Estimated by a model fitted to DFT

The 1NN complex of the Cl_O substitutional defect with Sr occupying one Zn site in wurtzite ZnO was studied in ML-estimated HSE06, where its energy gain upon Cl_O(+1) + Sr_Zn(0) → Cl_O–Sr_Zn(+1) equals -0.06 eV.

Substitutional Mg on the In sublattice paired with substitutional Y on the In sublattice in zinc-blende InP was studied in ML-predicted HSE06, where its binding energy for all-neutral constituents equals 0 eV.

Within ML-HSE06, Cu at an interstitial site paired with Ga on the Mo sublattice at nearest-neighbour distance in bulk 2H-MoS2 is found to have a charge-neutral pair binding energy of 1.79 eV.

Ti substituting for W beside N substituting for S in 2H-WS2 [P63/mmc] was studied in surrogate HSE06, where its charge-neutral pair binding energy equals 0.26 eV.